Y₂Pt₄Ga₃Rh (space group Pmn2₁) by ML-r2SCAN => interband ε2 (1 eV) 38.7
Au₂Sn₅Al₅ (space group Pm) by ML-r2SCAN => absorption of a small sphere in water (700 to 1350 nm) 2.28 μm²/μm³
Na3CsP2O7 (space group P4/ncc) by ML-r2SCAN => vibrational free energy (50 K) 75.6 meV/atom
HoMnIn (space group Pnma) by ML-r2SCAN (remark: probably metallic, and in good metals electrons carry most of the heat) => minimum lattice thermal conductivity 0.587 W/(m K)